# Machine-learning estimates for possibly hypothetical materials (not calculations)

Os(0001) on Si-ended Ti3SiC2(0001) (312 MAX structure) was studied in ML-r2SCAN+rVV10 (remark: this method failed a lab check), where its work of adhesion W$_{ad}$ (at most 2γ_metal) equals 4.59 J/m^2.
Within ML-r2SCAN+rVV10, KSScTe (R3m) is found to have a hole mass parallel to the c-axis of 6.3 m_0.
Within ML-r2SCAN, InLaPdZn$_{2}$ (Imm2) is found to have an interband ε$_{2}$ at 5 eV of 6.57.
YAlFeNi3Ru (Pnma) was studied in ML-r2SCAN, where its worst-axis ρ$_{0λ}$ equals 25.4 ×10⁻¹⁶ Ω m².
O$_{4}$PdSi (C2/m) was studied in ML-r2SCAN+rVV10, where its largest gap in the vibrational density of states (VDOS) equals 13 cm-1.
Within ML-r2SCAN, TlMn2Cl8 (C2/m) is found to have a Curie-Weiss temperature θ$_{CW}$ of 191 K.
MnNiSc2 (I4/mmm) was studied in ML-r2SCAN, where its interband ε$_{2}$ at 2 eV equals 12.5.
Within ML-r2SCAN, Al$_{5}$IrZr (P4/mmm) is found to have a longitudinal elastic wave velocity (v$_{l}$) of 6.31 km/s.
Si(100) on a B$_{6}$O(01$\bar{1}$2) substrate was studied in ML-r2SCAN+rVV10 with HSE06 band edges, where its conduction band step from B$_{6}$O to Si equals -0.53 eV.
Cu$_{2}$Te$_{4}$TlU (P2/m) was studied in ML-r2SCAN+rVV10, where its formation energy with SOC equals -0.44 eV atom⁻¹.
Au$_{3}$Zn$_{4}$ (P6$_{3}$/m) was studied in ML-r2SCAN, where its interband ε$_{2}$ at 0.75 eV equals 68.
Au$_{2}$O$_{12}$Pd$_{2}$PtY$_{2}$ (P312) (300 K) was studied in ML-r2SCAN, where its median heat-carrier MFP equals 70 nm.